Rough figures, taken from calculations and perturbed at random

formula, system, theory, binding energy for Ta_Hf (q = +1) + Hᵢ (q = +1) → (Ta_Hf-Hᵢ) (q = +2) (positive = bound) [eV]
ferroelectric orthorhombic hafnium oxide, pair made of H in an interstitial position and a Ta-for-Hf substitution, approximate DFT-HSE06, -0.47